Estimated by a model fitted to DFT

{"compound": "rock-salt GdSb (100)/tetragonal Ti5Si4 (001) stack", "method": "estimated r²SCAN+rVV10", "interface separation energy [J/m2]": 1.97}
{"compound": "palmierite-type Ba3P2O8 (0001)/orthorhombic PbBr2 (001) stack", "method": "estimated r²SCAN+rVV10", "interface separation energy [J/m2]": 0.29}
{"compound": "cubic SiGe (110)/cubic Li3Sb (110) stack", "method": "estimated r²SCAN+rVV10", "interface separation energy [J/m2]": 1.28}
{"compound": "P63/mmc Ru(0001) on Fm-3m Al(111)", "method": "estimated r²SCAN+rVV10", "interface separation energy [J/m2]": 4.42}
{"compound": "CoAl(110) on Ti-ended Ti2SnC(0001) (211 MAX structure)", "method": "estimated r²SCAN+rVV10", "remark": "this method has passed no lab check, and failed one on pairs that react", "work of interfacial separation per unit area [J/m2]": 4.66}
{"compound": "CsCl-type TmTl (111)/rhombohedral MgAl2Se4 (0001) stack", "method": "estimated r²SCAN+rVV10", "remark": "this method failed a lab check: work of separation", "interface separation energy [J/m2]": 0.87}
{"compound": "CsCl-type NdHg (110)/orthorhombic Nb2C (201) stack", "method": "estimated r²SCAN+rVV10", "interface separation energy [J/m2]": 2.71}
{"compound": "hexagonal TaSi2 (0001)/cubic GaAs (111)A stack", "method": "estimated r²SCAN+rVV10", "remark": "this method failed a lab check: work of separation", "interface separation energy [J/m2]": 1.59}